Estimates, from a fitted model

# ML-estimated volume per atom [Å³]; ML-estimated melting point [K]; ML-estimated enthalpy of formation ΔH_f [eV/atom]; ML-estimated Debye temperature [K]; ML-estimated bulk modulus B [gigapascals]
Y₀.₃₈₉₅La₀.₀₂₀₅In₀.₀₅Ga₀.₅₄N is 13.39 1872 -1.11 485 150
PrNd₂BrO₄ is 17.88 2064 -3.53 308 80
CrH4O2F3 is 9.23 639 -1.82 433 29
Pmc21 LiGe3P3 is 20.7 960 -0.26 349 41
Gd₆S₄N₃Cl is 21.0 1890 -2.21 272 80
Sr₇MgRu₆SO₂₃ is 12.39 1661 -2.23 408 150
Sb2CS2O2Br2 is 23.5 538 -0.72 159 15
Y₃S₄ is 21.6 2005 -2.36 330 90